All results below come from a machine-learned surrogate that estimates what the named method would give; none is a calculation or measurement. Some random noise has been added.

Checked the ML-estimated r2SCAN bulk-to-interface transfer energy (dopant energy at the best interface site minus that in the semiconductor) for an extra hafnium atom between lattice sites at the Si (001) face beneath a layer of a-Ta0.6Si0.4O2.3 (remark: an idealized interface; a learned potential made the glass) and got -1.07 eV.
In ML-estimated r2SCAN, the work of separation (relaxed separated slabs minus the joined interface, per unit area, with the impurity on its preferred side) associated with a film of Tl (0001) on SiO2 (001) (α-cristobalite type) with boron at 2/3 monolayer coverage at the interface (remark: not checked against measurements) is 0.1 J/m2.
Note on N at an interstitial site paired with Mg substituting for Si in zincblende Si₀.₅Ge₀.₅ (an ordered alloy): binding energy E_b (energy released on pairing) for neutral defects with ML-estimated HSE06 is about 1.3 eV.
Our ML-estimated r2SCAN estimate of the minimum segregation energy (interface minus semiconductor interior, at the most favourable site) for the Al_i defect at the Si (001) face beneath a layer of a-Sc0.8Y0.2O1.5 (remark: an idealized interface; a learned potential made the glass) is about -2.7 eV.
Turning to molybdenum disilicide-structured WSi2 (001) coated with Cu (111), with an amount of chromium equivalent to 0.20 ML at the boundary (remark: this method has passed no lab check, and failed one on pairs that react), the ML-estimated r2SCAN+rVV10 relaxed interfacial work of separation amounts to 3.1 J/m2.
The table lists the ML-estimated HSE06 full dissociation energy (cost of separating the cluster into a vacancy and individual dopants, all neutral) for the vacancy-centred Te2Se2V cluster in elemental silicon as 11.0 eV.
ML-estimated HSE06 predicts the overall binding energy for a single C2SbV defect in diamond cubic Si (remark: all defects neutral) to be about 2.7 eV.
System: substitutional arsenic at the interface of SiGe (001) with an overlayer of Ca (remark: an idealized interface); functional: ML-estimated r2SCAN; interface segregation energy (referenced to the dopant inside the semiconductor, negative if the best interface site attracts it): -0.4 eV.
For a F_i-Na_Ga pair in 3C-GaP, the ML-estimated HSE06 binding energy (positive if they attract) (between neutral defects) is about 1.3 eV.
Within ML-estimated HSE06, the E_b for neutral defects (> 0 is attractive) for a cadmium–cobalt defect pair (Cd_{Ge}–Co_{Si}) in zinc-blende Si₀.₅Ge₀.₅ (ordered alloy) comes to 0.6 eV.
Estimated segregation energy (energy change on moving the dopant from inside the semiconductor to its most stable interface site) for interstitial scandium at the boundary between Si (001) and a film of a-Si0.9Ge0.1O2 (remark: an idealized interface; a learned potential made the glass) (ML-estimated r2SCAN): -3.11 eV.
